Learned estimates of DFT results for known or invented materials (not calculations):

Formula & Symmetry & Method & Result \\
\hline
LaSi2C & P2/m & ML-r2SCAN, quasi-harmonic to first order & α$_{V}$/3 at room temperature (r2SCAN) 7 ppm/K \\
Mg$_{15}$CrCu$_{3}$Si$_{6}$ & No. 99 & ML-r²SCAN & mean linear CTE at room temperature 17 ppm/K \\